# A fitted model's guesses for materials that may not exist (not first-principles results)

With ML-r2SCAN, we obtain for lanthanum orthoarsenate (LaAsO4) in P21/c, no. 14 (remark: without LO-TO splitting) an ω_max(Γ) of 882 cm⁻¹. With ML-r2SCAN+rVV10, we obtain for AlFe4O4F6 in P-1, no. 2 (remark: without LO-TO splitting) an ω_max(Γ) of 750 cm⁻¹. With ML-r2SCAN, we obtain for Sr3Al3Ge2SbO14 in P321, no. 150 (remark: without LO-TO splitting) an ω_max(Γ) of 890 cm⁻¹. Calculations on Lu4Zr3MnO13 in C2/c, no. 15 with ML-r2SCAN (remark: without LO-TO splitting) yield an ω_max(Γ) of 711 cm⁻¹. With ML-r2SCAN, we obtain for Y3AcBi8Ta4O28 in P2/m, no. 10 (remark: without LO-TO splitting) an ω_max(Γ) of 815 cm⁻¹. Calculations on Ba3NiO4 in Pbam with ML-r2SCAN (remark: without LO-TO splitting) yield an ω_max(Γ) of 554 cm⁻¹. Calculations on Ba5Ir4Pt6 in Fd-3m with ML-r2SCAN (remark: without LO-TO splitting) yield an ω_max(Γ) of 190 cm⁻¹. Calculations on NaZnGe in P4/nmm with ML-r2SCAN (remark: without LO-TO splitting) yield an ω_max(Γ) of 239 cm⁻¹.